Estimated by a model fitted to DFT

| Formula | Symmetry | Case | Theory | Migration barrier [eV] |
|---|---|---|---|---|
| fluorite-type nickel disilicide | - | vacancy-assisted diffusion of substitutional tungsten on nickel sites | ML-predicted r²SCAN | 3.24 |
| anatase titanium dioxide | - | vacancy-assisted diffusion of substitutional molybdenum on titanium sites, charge state -2 | ML-r²SCAN | 2.67 |
| ordered zinc blende InGaAs2 | - | diffusion of interstitial silicon, charge state -2 | surrogate r²SCAN | 0.79 |
| GaP | F-43m | W migration by the interstitial mechanism, zinc-blende, charge +1 | estimated r²SCAN | 1.03 |
| rhombohedral yttrium oxyfluoride | - | diffusion of interstitial iron, charge state +3 | estimated r²SCAN | 2.24 |
| ZrO2 | P42/nmc | Be migration by the vacancy mechanism, tetragonal, on Zr's site, paired with a vacancy of Zr, charge -6 | ML-estimated r²SCAN | 2.08 |
| zinc blende gallium arsenide | - | vacancy-assisted diffusion of substitutional iron on gallium sites, charge state -5 | estimated r²SCAN | 1.86 |
| wurtzite gallium nitride | - | vacancy-assisted diffusion of substitutional tungsten on gallium sites, charge state 0 | ML-predicted r²SCAN | 3.01 |
| fcc platinum | - | vacancy-assisted diffusion of substitutional fluorine on platinum sites | ML-estimated r²SCAN | 0.72 |
| 3C-silicon carbide | - | vacancy-assisted diffusion of substitutional tin on silicon sites, charge state -2 | ML-estimated HSE06 | 3.79 |
| ZnTe | F-43m | Sb migration by the interstitial mechanism, zinc-blende, charge +1 | ML-predicted HSE06 | 0.56 |
| zinc blende cadmium telluride | - | vacancy-assisted diffusion of substitutional nitrogen on tellurium sites, charge state +1 | ML-estimated HSE06 | 1.51 |
| diamond-cubic germanium | - | diffusion of interstitial bromine, charge state -1 | ML-estimated r²SCAN | 1.18 |
| θ-aluminum oxide | - | vacancy-assisted diffusion of substitutional niobium on aluminum sites, charge state -2 | ML-predicted r²SCAN | 2.76 |
| garnet YAG | - | vacancy-assisted diffusion of substitutional selenium on oxygen sites, charge state 0 | ML-predicted HSE06 | 4.04 |
| fcc rhodium metal | - | vacancy-assisted diffusion of substitutional zirconium on rhodium sites | surrogate r²SCAN | 1.91 |
| MgO | Fm-3m | Sr migration by the vacancy mechanism, rock-salt, on Mg's site, paired with a vacancy of Mg, charge -2 | ML-predicted r²SCAN | 2.47 |
| rhombohedral LAO | - | diffusion of interstitial bromine, charge state -1 | ML-predicted HSE06 | 1.2 |
| hcp cobalt | - | vacancy-assisted diffusion of substitutional arsenic on cobalt sites | estimated r²SCAN | 0.78 |
| α-quartz silica | - | diffusion of interstitial fluorine, charge state +1 | ML-r²SCAN | 1.14 |
| rutile germania | - | diffusion of interstitial nitrogen, charge state +3 | ML-HSE06 | 1.15 |
| bulk 2H-molybdenum disulphide | - | diffusion of interstitial antimony, charge state -1 | ML-r²SCAN | 0.92 |
| InP | F-43m | Cl migration by the vacancy mechanism, zinc-blende, on P's site, paired with a vacancy of P, charge +3 | ML-r²SCAN | 2.23 |
| zinc blende boron arsenide | - | diffusion of interstitial silver, charge state 0 | ML-estimated r²SCAN | 1.04 |
| bixbyite scandia | - | diffusion of interstitial fluorine, charge state +1 | estimated r²SCAN | 2.22 |
| bcc niobium | - | vacancy-assisted diffusion of substitutional indium on niobium sites | surrogate r²SCAN | 1.02 |
| polar orthorhombic hafnia | - | diffusion of interstitial ruthenium, charge state +2 | ML-r²SCAN | 3.15 |
| rutile tin dioxide | - | diffusion of interstitial iron, charge state +4 | estimated HSE06 | 1.15 |
| zinc blende ZnS | - | diffusion of interstitial cobalt, charge state 0 | ML-estimated HSE06 | 0.46 |
| WC-type tantalum nitride | - | vacancy-assisted diffusion of substitutional cadmium on tantalum sites | estimated r²SCAN | 3.13 |
| rock salt titanium carbide | - | vacancy-assisted diffusion of substitutional vanadium on titanium sites | estimated r²SCAN | 4.67 |
| AlN | P63mc | Pd migration by the interstitial mechanism, wurtzite, charge +2 | estimated r²SCAN | 1.53 |